Surrogate-model predictions

{"formula": "LAO", "sg": "No. 167", "case": "Geᵢ migration, rhombohedral, +4 charge state", "xc": "ML-predicted DFT-r2SCAN", "migration barrier [eV]": 1.78}
{"formula": "ZnTe", "sg": "F-43m", "case": "Sc migration by the vacancy mechanism, zinc-blende, on Zn's site, paired with a vacancy of Zn, charge -1", "xc": "surrogate DFT-r2SCAN", "migration barrier [eV]": 1.33}
{"formula": "Al2O3", "sg": "R-3c", "case": "Cr migration by the interstitial mechanism, corundum, charge +2", "xc": "ML-DFT-HSE06", "migration barrier [eV]": 3.71}
{"formula": "hafnium silicate", "sg": "No. 141", "case": "complex of P replacing Si and Mg replacing Si (P_Si–Mg_Si)", "xc": "ML-DFT-HSE06", "remark": "shallow levels aren't counted", "(0/−1) acceptor level above the valence band [eV]": 1.29}
{"formula": "4H-silicon carbide", "case": "complex of antisite Si on the C sublattice and Au replacing Si (Si_C–Au_Si)", "xc": "estimated DFT-HSE06", "pair binding energy for Au_Si⁺¹ + Si_C⁺¹ ⇌ (Au_Si–Si_C)⁺² (> 0 is attractive) [eV]": 2.34}
{"formula": "m-hafnia", "case": "complex of Y replacing Hf and Na replacing Hf (Y_Hf–Na_Hf)", "xc": "surrogate DFT-HSE06", "pair binding energy for neutral pair from neutral constituents (> 0 is attractive) [eV]": 0.89}
{"formula": "LiTaO3", "sg": "R3c", "case": "Be migration by the interstitial mechanism, rhombohedral, charge +2", "xc": "ML-DFT-r2SCAN", "migration barrier [eV]": 1.22}
{"formula": "carbon", "sg": "No. 227", "case": "complex of a substitutional Ga dopant and a substitutional As dopant (Ga_C–As_C)", "xc": "surrogate DFT-HSE06", "remark": "shallow levels aren't counted", "(+1/0) donor level above the valence band [eV]": 0.93}
{"formula": "alpha-quartz silica", "case": "complex of Sr replacing Si and B replacing Si (Sr_Si–B_Si)", "xc": "ML-predicted DFT-HSE06", "pair binding energy for B_Si⁻¹ + Sr_Si⁻¹ ⇌ (B_Si–Sr_Si)⁻² (> 0 is attractive) [eV]": 0.68}
{"formula": "anatase TiO2", "sg": "I41/amd", "case": "Fe on Ti's site next to interstitial Li", "xc": "estimated DFT-HSE06", "pair binding energy for n-type limit, EF = Ec (> 0 is attractive) [eV]": 0.41}
{"formula": "β-silicon nitride", "case": "complex of Be replacing Si and Ba replacing Si (Be_Si–Ba_Si)", "xc": "surrogate DFT-HSE06", "pair binding energy for p-type limit, EF = Ev (> 0 is attractive) [eV]": 2.61}
{"formula": "zinc-blende AlAs", "sg": "F-43m", "case": "Te on As's site next to interstitial N", "xc": "ML-DFT-HSE06", "pair binding energy for Te_As⁺¹ + Nᵢ⁰ ⇌ (Te_As–Nᵢ)⁺¹ (> 0 is attractive) [eV]": 0.08}
{"formula": "2H-tungsten diselenide", "sg": "No. 194", "case": "complex of Ta replacing W and Nb replacing W (Ta_W–Nb_W)", "xc": "ML-estimated DFT-HSE06", "pair binding energy for n-type limit, EF = Ec (> 0 is attractive) [eV]": -0.6}
{"formula": "CaF2", "sg": "Fm-3m", "case": "Ta migration by the interstitial mechanism, fluorite-type, charge +5", "xc": "ML-estimated DFT-r2SCAN", "migration barrier [eV]": 2.82}
{"formula": "bixbyite indium(III) oxide", "case": "complex of S replacing O and C replacing O (S_O–C_O)", "xc": "surrogate DFT-HSE06", "pair binding energy for neutral pair from neutral constituents (> 0 is attractive) [eV]": 0.86}
{"formula": "β-gallium(III) oxide", "case": "complex of Mn replacing Ga and Al replacing Ga (Mn_Ga–Al_Ga)", "xc": "ML-estimated DFT-HSE06", "pair binding energy for Al_Ga⁰ + Mn_Ga⁻¹ ⇌ (Al_Ga–Mn_Ga)⁻¹ (> 0 is attractive) [eV]": -0.01}
{"formula": "HZO", "sg": "No. 7", "case": "complex of Ti replacing Zr and La replacing Hf (Ti_Zr–La_Hf), alloy with ordered site occupancy", "xc": "surrogate DFT-HSE06", "pair binding energy for neutral pair from neutral constituents (> 0 is attractive) [eV]": 0.34}
{"formula": "wurtzite aluminum nitride", "case": "complex of Zr replacing Al and Mn replacing Al (Zr_Al–Mn_Al)", "xc": "ML-DFT-HSE06", "remark": "shallow levels aren't counted", "(+3/+2) triple donor level above the valence band [eV]": 0.03}
{"formula": "c-silicon", "case": "complex of a substitutional Pd dopant and a substitutional P dopant (Pd_Si–P_Si)", "xc": "surrogate DFT-HSE06", "remark": "shallow levels aren't counted", "(+1/0) donor level above the valence band [eV]": 0.55}
{"formula": "monoclinic zirconium dioxide", "sg": "No. 14", "case": "complex of the K interstitial and Ga replacing Zr (Kᵢ–Ga_Zr)", "xc": "ML-DFT-HSE06", "remark": "shallow levels aren't counted", "(0/−2) transition level above the valence band [eV]": 5.13}
{"formula": "zinc selenide", "sg": "No. 216", "case": "Coᵢ migration, zinc-blende, -1 charge state", "xc": "ML-predicted DFT-r2SCAN", "migration barrier [eV]": 0.62}
{"formula": "germania", "sg": "No. 136", "case": "diffusion of the Cd_Ge-V_Ge complex, rutile, -6 charge state", "xc": "surrogate DFT-HSE06", "migration barrier [eV]": 2.52}
{"formula": "hexagonal gallium nitride", "case": "complex of the C interstitial and Ti replacing Ga (Cᵢ–Ti_Ga)", "xc": "surrogate DFT-HSE06", "remark": "shallow levels aren't counted", "(+3/+2) triple donor level above the valence band [eV]": 0.49}
{"formula": "disilicon dinitride oxide", "sg": "No. 36", "case": "complex of the Na interstitial and the H interstitial (Naᵢ–Hᵢ)", "xc": "surrogate DFT-HSE06", "pair binding energy for Hᵢ⁻¹ + Naᵢ⁻¹ ⇌ (Hᵢ–Naᵢ)⁻² (> 0 is attractive) [eV]": -0.19}
{"formula": "tin monoxide", "sg": "No. 129", "case": "diffusion of the Si_O-V_O complex, tetragonal, neutral", "xc": "surrogate DFT-r2SCAN", "migration barrier [eV]": 1.8}
{"formula": "diamond-cubic Ge", "sg": "Fd-3m", "case": "K on Ge's site next to N on Ge's site", "xc": "ML-DFT-HSE06", "remark": "shallow levels aren't counted", "(−1/−2) double acceptor level above the valence band [eV]": 0.53}
{"formula": "zirconium nitride", "sg": "No. 225", "case": "diffusion of the Al_N-V_N complex, rock-salt", "xc": "ML-estimated DFT-r2SCAN", "migration barrier [eV]": 4.19}
{"formula": "cubic yttria", "sg": "No. 206", "case": "complex of Si replacing Y and Ba replacing Y (Si_Y–Ba_Y)", "xc": "ML-predicted DFT-HSE06", "remark": "shallow levels aren't counted", "(+1/0) donor level above the valence band [eV]": 1.06}
{"formula": "hexagonal lanthana", "sg": "No. 164", "case": "complex of the K interstitial and Ti replacing La (Kᵢ–Ti_La)", "xc": "estimated DFT-HSE06", "remark": "shallow levels aren't counted", "(+1/0) donor level above the valence band [eV]": 4.32}
{"formula": "boron arsenide", "sg": "No. 216", "case": "Hᵢ migration, zinc-blende, +1 charge state", "xc": "ML-DFT-HSE06", "migration barrier [eV]": 0.61}
{"formula": "magnesium oxide", "sg": "No. 225", "case": "diffusion of the Ge_Mg-V_Mg complex, rock-salt, neutral", "xc": "surrogate DFT-r2SCAN", "migration barrier [eV]": 2.63}
{"formula": "MoS2", "sg": "P63/mmc", "case": "Ru migration by the interstitial mechanism, bulk 2H, charge +2", "xc": "ML-estimated DFT-HSE06", "migration barrier [eV]": 1.36}